Machine-learning estimates, not calculations

According to ML-predicted r2SCAN+rVV10, an AuZn(100)/Hf₂N₂S(0001) stack (remark: this method failed a lab check: work of separation) has a W_sep of 1.61 J/m².
According to ML-predicted r2SCAN+rVV10, a RhTe(10-10)/Sm₂O₂Se(01-11) stack (remark: this method failed a lab check: work of separation) has a W_sep of 0.35 J/m².
According to ML-predicted r2SCAN+rVV10, Fm-3m ScN(100) on Pnma SrIn2O4(001) has a W_sep of 2.17 J/m².
According to ML-predicted r2SCAN+rVV10, P63/mmc Sr(10-10) on P63mc BeO(11-20) (remark: this method failed a lab check: work of separation) has a W_sep of 0.48 J/m².
According to ML-predicted r2SCAN+rVV10, R-3m PdCoO2(0001) on Immm Nb3B4(001) has a W_sep of 5.27 J/m².
According to ML-predicted r2SCAN+rVV10, a HfN(100)/LiGa(111) stack has a W_sep of 1.24 J/m².
According to ML-predicted r2SCAN+rVV10, a MoSe₂(0001)/PtF₄(100) stack has a W_sep of 0.63 J/m².
At the ML-predicted r2SCAN+rVV10 level, an Ag(100)/Mo₂C(111) stack shows a W_sep of 2.53 J/m².
According to ML-predicted r2SCAN+rVV10, an YbHg(110)/ScNiSb(110) stack (remark: this method failed a lab check: work of separation) has a W_sep of 1.96 J/m².
According to ML-predicted r2SCAN+rVV10, Fm-3m Ag(111) on I4/mcm Fe2B(101) has a W_sep of 2.36 J/m².
According to ML-predicted r2SCAN+rVV10, a Ti₅Te₄(110)/bcc W(110) stack has a W_sep of 2.38 J/m².
According to ML-predicted r2SCAN+rVV10, a RuAs₂(101)/Si(100) stack has a W_sep of 2.29 J/m².